Rough figures, taken from calculations and perturbed at random

Formula, Symmetry, System, Theory, Remark, Result
monoclinic HfO2, -, nearest-neighbor pair of a Li_i interstitial and a Sr_Hf substitution, approximate HSE06, at or just beyond a band edge in HSE06, distance of the -1/-2 level below the conduction band 0.09 eV
4H-SiC, -, Be on Si's site next to Ti on Si's site, approximate HSE06, -, Fermi-level-dependent binding energy at mid-gap 0.11 eV
HfZrO4, Pc, "Ta occupying one Hf site next to the H_i defect, an ordered alloy", approximate HSE06, some electrons of Ta_Hf–H_i(-5) may be the host's own; Ta_Hf–H_i(-5) may not be converged; some electrons of Ta_Hf–H_i(-6) may be the host's own; Ta_Hf–H_i(-6) may not be converged; the host may rearrange around Ta_Hf–H_i(-6), -5/-6 level relative to the VBM 5.7 eV
wurtzite GaN, -, Be interstitial beside a Li atom occupying a Ga site, approximate HSE06, Li_Ga–Be_i can rearrange into a lower defect, defect-pair binding energy for Li_Ga(-1) + Be_i(+2) → Li_Ga–Be_i(+1) 2.8 eV
alpha-Al2O3, R-3c, substitutional Si on the Al site with the C_O substitutional defect as its nearest neighbour, approximate HSE06, the host may rearrange around C_O–Si_Al(+7); C_O–Si_Al(+7) may not be converged; C_O–Si_Al(+5) has rearranged away from the named sites; C_O–Si_Al(+5) may not be converged; the host may rearrange around C_O–Si_Al(+5), ε(+7/+5) referenced to the valence band edge 0.37 eV